Estimated by a model fitted to DFT

Calculations on Ta migration by the interstitial mechanism in ZrO2 [P42/nmc] (tetragonal, charge +3) with estimated r2SCAN meta-GGA yield a migration barrier of 2.13 eV.
With surrogate r2SCAN meta-GGA, we obtain for vacancy-mediated arsenic diffusion on the sulfur sublattice in zinc-blende ZnS (q=+1) a migration barrier of 1.87 eV.
With surrogate r2SCAN meta-GGA, we obtain for Brᵢ diffusion in orthorhombic YF₃ (q=+1) a migration barrier of 0.88 eV.
Calculations on Mo migration by the interstitial mechanism in GaP [F-43m] (zinc-blende, charge +2) with ML-r2SCAN meta-GGA yield a migration barrier of 1.24 eV.
With ML-estimated r2SCAN meta-GGA, we obtain for Mnᵢ diffusion in θ-Al₂O₃ (q=+1) a migration barrier of 0.35 eV.
Calculations on Mo migration by the interstitial mechanism in BAs [F-43m] (zinc-blende, charge 0) with estimated r2SCAN meta-GGA yield a migration barrier of 1.85 eV.
Calculations on Mo migration by the interstitial mechanism in AlN [P63mc] (wurtzite, charge +3) with ML-estimated r2SCAN meta-GGA yield a migration barrier of 2.21 eV.
With estimated r2SCAN meta-GGA, we obtain for Zn migration by the vacancy mechanism in SiC [P63mc] (4H, on C's site, paired with a vacancy of C, charge 0) a migration barrier of 4.96 eV.
Calculations on Au migration by the interstitial mechanism in GaSb [F-43m] (zinc-blende, charge +1) with ML-predicted r2SCAN meta-GGA yield a migration barrier of 0.32 eV.
With ML-estimated r2SCAN meta-GGA, we obtain for Feᵢ diffusion in polar orthorhombic HfO₂ (q=+2) a migration barrier of 2.37 eV.
With ML-r2SCAN meta-GGA, we obtain for Siᵢ diffusion in Ge (q=0) a migration barrier of 0.64 eV.
With ML-predicted HSE06 hybrid DFT, we obtain for Sᵢ diffusion in rutile GeO₂ (q=+2) a migration barrier of 1.5 eV.